Output of a DFT surrogate.

triclinic LiGdP₂S₆ [P-1] by ML-r2SCAN -> birefringence magnitude 0.260
P3121 GeO2(10-11) on R-3m NaErS2(10-14) by ML-r2SCAN+rVV10 -> interfacial dipole 1.94 eV
orthorhombic RbSrZn₂N₅ [C222₁] by ML-r2SCAN -> mean sound speed 2.95 km s⁻¹
trigonal Tl₃Cd₂SnF₉ [P-3m1] by ML-r2SCAN shifted to the HSE06 gap -> long-wavelength refractive index 1.84
tetragonal Y₁₀Pt₅Zn [I422] by ML-r2SCAN -> density of states at the Fermi level 0.90 per eV per atom
RbLi2PS4 [I-42m] by ML-r2SCAN -> r2SCAN band gap without spin-orbit coupling 2.92 eV
orthorhombic Y₁₀Sc₉V₆Sn₂₂ [Pnnm] by ML-r2SCAN -> ρλ along the most favorable axis 37.9 ×10⁻¹⁶ Ω m²
monoclinic Ag₂La₂SnO₆ [C2/m] by ML-r2SCAN -> elastic stiffness constant C44 9.2 GPa
rhombohedral Ba₇Mn(BO₃)₆ [R-3] by ML-r2SCAN+U -> energy of the next same-spin conduction band above the lowest conduction band 0.01 eV
tetragonal AcMnSn [I4/mmm] by ML-r2SCAN -> density of states at the Fermi level 0.239 per eV per atom
DyPtZn [P-62m] by ML-r2SCAN -> density ρ 12.0 g/cc
hexagonal GaZnTl [P6₃/mmc] by ML-r2SCAN -> density ρ 8.88 g/cc
triclinic Cd₅Sn₅H₁₈F₈ [P-1] by ML-r2SCAN -> zero-point vibrational energy (ZPVE) 120 meV atom⁻¹
orthorhombic Mo₂PbC [P2₁2₁2₁] by ML-r2SCAN -> R at λ = 550 nm 53.2 %
hexagonal CuAuZn₆ [P-6m2] by ML-r2SCAN -> ε2^inter(1.25 eV) 4.98
KGaAsH [P3m1] by ML-r2SCAN shifted to the HSE06 gap -> direct absorption onset at α = 10 μm⁻¹ 2.69 eV